- Nd2O2(O2) in Pmma: ML-r2SCAN meta-GGA Tr(κ_L)/3 of the isotopically pure material at room temperature (BTE, r2SCAN functional) 8.6 W/m·K
- K3OsN3 in Cmcm, N migration by the interstitial mechanism, path: the easiest: ML-HSE06 on a learned potential's paths diffusion barrier 0.85 eV
- LaMgPdSi2 in I-4m2: ML-r2SCAN meta-GGA room-temperature resistivity 18.0 μΩ cm
- Y6Fe2Ir in C2/m: ML-r2SCAN meta-GGA estimated band gap 0.00 eV
- Cu3Au2Zn3 in Pmmm, (102) slab: ML-r2SCAN meta-GGA work function φ 4.64 eV
- NpTa2 in I41/amd: ML-r2SCAN meta-GGA G-modulus 48.7 GPa
- amorphous silicon zirconium oxynitride (Si0.9Zr0.1O0.8N0.8): ML-r2SCAN+rVV10 (remark: a learned potential made the glass) Young modulus 156 GPa
- delafossite PtCoO2 (0001)/tetragonal ZrO2 (001): ML-r2SCAN+rVV10 (remark: this method failed a lab check) interfacial work of separation 2.99 J/m^2
- MgSTe (12.5% Te)/Zn0.5625Mg0.4375S0.3125Se0.5Te0.1875 heterojunction on a (001) In0.75Al0.25As substrate: ML-HSE06 + SOC (remark: this method failed a lab check) conduction band step from the first layer to the second layer -0.43 eV
- amorphous Y52B31Ta17 oxide: ML-r2SCAN+rVV10 (remark: a learned potential made the glass) mass density (ρ) 5.26 g/cc
- SrMg3In in Fm-3m, (111) slab: ML-r2SCAN meta-GGA surface formation energy 0.63 J/m^2
- ordered Sr0.75Ca0.25O in Cmmm, point defect N_O, in the growth limit that most favours this defect: ML-r2SCAN with HSE06 band edges (remark: further charges may be stable) defect formation enthalpy with the Fermi energy at midgap 0.97 eV
- Fe3Cu4SnO9 in P1: ML-r2SCAN+U bulk elastic modulus 135 GPa
- LiY6MoNO15 in P2_1/c: ML-PBEsol+U (remark: without LO-TO splitting) maximum zone-center phonon frequency (no LO-TO splitting) 1072 cm⁻¹
- monoclinic TaON (100) with a tetragonal Zr3GeO8 (101) overlayer: ML-r2SCAN+rVV10 with HSE06 band edges valence band step from the substrate to the film -0.78 eV
- Mg4AgIn3 in P4/mmm, (101) slab: an ML model of the study of adsorption in HSE06+D4 (starting from r2SCAN+rVV10's structures) HSE06-D4 E_ad of O -1.06 eV
- CaCu2Sn4 in Pnma, (100) slab: ML-RPBE adsorption energy of CO calculated with the RPBE functional -0.44 eV
- stack with a mixed oxide of titanium (75%) and cesium (25%) between amorphous SiO2 and amorphous HfO2: ML-r2SCAN meta-GGA (remark: a learned potential made the glass; this method failed a lab check; the HfO2 is largely crystalline) V_t shift -0.651 V
- CaGdTh(AsO4)3 in P1: ML-r2SCAN meta-GGA G-modulus 44.1 GPa
- BeSe (beryllium selenide) in F-43m, point defect Li_Be: ML-r2SCAN with HSE06 band edges (remark: further charges may be stable) acceptor level (0/-) above E_v 0.49 eV
- Sr2Ag2SbP in P-6m2: ML-r2SCAN+rVV10 (remark: without LO-TO splitting) maximum zone-center phonon frequency (no LO-TO splitting) 209 cm⁻¹
- Ba9SiPt9 in Pmm2: ML-r2SCAN+rVV10 formation energy per atom -0.83 eV per atom
- InP/Al0.75Ga0.25As on Ge(110): ML-HSE06 + SOC (remark: this method failed a lab check) conduction band step from the first layer to the second layer 0.38 eV
- Ta3Lu on amorphous Al2O3 with 4.5 O/nm² between them: ML-r2SCAN meta-GGA (remark: a learned potential made the glass; this method failed a lab check) eWF 3.56 eV